Surrogate-model predictions

| compound | functional | remark | work of separation [J/m²] |
|---|---|---|---|
| film of zirconium diboride (0001) (P6/mmm) on magnesium stannide (111) (Fm-3m) | ML-predicted r2SCAN+rVV10 | this method failed a lab check: work of separation | 1.94 |
| film of CuAl(11-2) (C2/m) on Sr$_{2}$Ru$_{3}$O$_{10}$(100) (C2/m) | ML-predicted r2SCAN+rVV10 | - | 2.95 |
| film of tungsten(100) (Im-3m) on diyttrium carbide (10-14) (R-3m) | ML-predicted r2SCAN+rVV10 | - | 3.31 |
| film of lanthanum copper oxysulfide (001) (P4/nmm) on barium sulfide (100) (Fm-3m) | ML-predicted r2SCAN+rVV10 | - | 0.97 |